Machine-learning estimates, not calculations

According to estimated r²SCAN+rVV10, SrRuO3 (010) (Pnma)/BeTe (100) (F-43m) (remark: this method failed a lab check: work of separation) has a work of separation (WoS) of 2.52 J m⁻².
According to estimated r²SCAN+rVV10, Mo5Si3 (110) (I4/mcm)/LaPt2 (110) (Fd-3m) has a work of separation (WoS) of 3.38 J m⁻².
At the estimated r²SCAN+rVV10 level, TaRu (111) (P4/mmm)/PtIn2 (111) (Fm-3m) shows a work of separation (WoS) of 3.74 J m⁻².
According to estimated r²SCAN+rVV10, Pd2Si (0001) (P-62m)/PdCoO2 (0001) (R-3m) has a work of separation (WoS) of 4.2 J m⁻².
According to estimated r²SCAN+rVV10, MoP2 (010) (Cmc2_1)/TaNi3 (001) (Pmmn) has a work of separation (WoS) of 3.25 J m⁻².
According to estimated r²SCAN+rVV10, Cmcm KCuO2(010) on Fm-3m Rb2O(111) has a work of separation (WoS) of 0.6 J m⁻².
At the estimated r²SCAN+rVV10 level, Nb (111) (Im-3m)/W (100) (Im-3m) shows a work of separation (WoS) of 5.98 J m⁻².
According to estimated r²SCAN+rVV10, P63/mmc NiAs(10-10) on P6/mmm VB2(10-12) has a work of separation (WoS) of 2.75 J m⁻².
At the estimated r²SCAN+rVV10 level, Y3Ge4 (001) (Cmcm)/AlGaN2 (110) (Pmc2_1) [wurtzite (10-10)] (remark: this method failed a lab check: work of separation) shows a work of separation (WoS) of 2.53 J m⁻².
At the estimated r²SCAN+rVV10 level, Pna21 ZnGeN2(100) on P-1 HfZrO4(101) [baddeleyite (-101)] shows a work of separation (WoS) of 2.22 J m⁻².
According to estimated r²SCAN+rVV10, MoB (001) (I4_1/amd)/ZnSnO3 (11-20) (R3c) (remark: this method failed a lab check: work of separation) has a work of separation (WoS) of 1.88 J m⁻².
According to estimated r²SCAN+rVV10, ScS (100) (Fm-3m)/LaRh (010) (Cmcm) has a work of separation (WoS) of 0.83 J m⁻².
According to estimated r²SCAN+rVV10, CuAl2 (101) (I4/mcm)/HfS3 (001) (P2_1/m) (remark: this method failed a lab check: work of separation) has a work of separation (WoS) of 0.77 J m⁻².
At the estimated r²SCAN+rVV10 level, W5Si3 (110) (I4/mcm)/Ru (0001) (P6_3/mmc) shows a work of separation (WoS) of 5.07 J m⁻².
At the estimated r²SCAN+rVV10 level, a film of RuAl (110) on Ti5Si3 (10−10) (remark: this method has passed no lab check, and failed one on pairs that react) shows an interfacial cleavage energy of 4.9 J m⁻².
According to estimated r²SCAN+rVV10, I4/mmm Gd2BiO2(101) on Fm-3m Rh(110) has a work of separation (WoS) of 2.55 J m⁻².